## SrRuAs3 (space group Cmme, orthorhombic)
ML-r2SCAN results
compression modulus: 83 GPa

## MgGeN2(010) (Pna21) on Ca3Ti2O7(100) (Cmc21)
ML-r2SCAN+rVV10 results
remark: this method failed a lab check
interface separation energy: 2.44 J m-2

## Pb10Cl4O5F6 (space group P4bm)
ML-r2SCAN+rVV10 results
effective hole mass: 3.8 m0

## La4Hf2Sc3O14 (space group P-1)
ML-HSE06 results
static dielectric constant κ: 27.3